Properties predicted by machine learning for materials that may not exist (not calculations):

ML-r²SCAN gives Al₂CaHfO₆ in #15 a modulus of elasticity of 158 GPa.
ML-r2SCAN+U predicts that Ga₆IrMn₇O₂₄Tm₂ in #123 has a R at λ = 650 nm of 13 %.